{"formula": "LiCl (100)/BiOF (001) interface", "xc": "ML-r2SCAN+rVV10 with HSE06 band edges", "valence-band edge of the film above that of the substrate [eV]": 0.39}
{"formula": "SnF₄ (001) deposited on Si (100), lattice match 3", "xc": "ML-r2SCAN+rVV10", "remark": "this method failed a lab check", "work of separation (WoS) [J m⁻²]": 1.38}
{"formula": "C9H6FNO2", "sg": "P21/c", "xc": "ML-r2SCAN meta-GGA", "ε(0)": 4.21}
{"formula": "Ca₂Zn₅Ga₃", "sg": "Ibam", "xc": "ML-r2SCAN meta-GGA", "ħω_p [eV]": 5.50}